These calculated values have been blurred a little, so none is exact

When the Al_Hf–Ti_Hf complex in baddeleyite-type hafnium oxide is calculated with approximate HSE06, the binding energy (positive if they attract) (Al_Hf(-1) + Ti_Hf(-2) → Al_Hf–Ti_Hf(-3)) is -0.21 eV.
We ran approximate HSE06 on the v_Ca–v_Ca complex in α-calcium fluoride (remark: the host may rearrange around v_Ca–v_Ca(-2)) and found that its binding energy (positive if they attract) (v_Ca(-1) + v_Ca(-1) → v_Ca–v_Ca(-2)) is 1.83 eV.